Estimates for ideal, clean interfaces

When orthorhombic Sc₂S₃(001)/cubic GeTe(110) is calculated with estimated r2SCAN+rVV10, the work of separation (WoS) is 0.48 J/m^2.

When the C40-type TaSi₂(0001)/Ga(010) interface is calculated with estimated r2SCAN+rVV10 (remark: this method has passed no lab check, and failed one on pairs that react), the interfacial cleavage energy is 2.51 J/m^2.

We ran estimated r2SCAN+rVV10 on CsCl-type LiTl(110)/orthorhombic Sb₂Se₃(100) (remark: this method failed a lab check: work of separation) and found that its work of separation (WoS) is 0.68 J/m^2.

When P42/mnm ZnF2(100) on Fm-3m BaTe(100) is calculated with estimated r2SCAN+rVV10, the work of separation (WoS) is 0.58 J/m^2.